Q: What does ML-r2SCAN+rVV10 give for TePdSe3 (Cc)?
A: The magnetic moment is 0.00 μB/atom.